Surrogate-model predictions

BiOBr(001) with a TiPtGe(100) overlayer by ML-estimated r²SCAN+rVV10 → work of separation 0.52 J/m²
ScTaO4(110) with an Y3Ge4(001) overlayer by ML-estimated r²SCAN+rVV10 (remark: this method failed a lab check: work of separation) → work of separation 1.39 J/m²
Y2BiO2(101) with an Os(0001) overlayer by ML-estimated r²SCAN+rVV10 → work of separation 1.85 J/m²
Cmcm HfGe2(010) on Fd-3m Bi2Ir2O7(100) by ML-estimated r²SCAN+rVV10 → work of separation 2.98 J/m²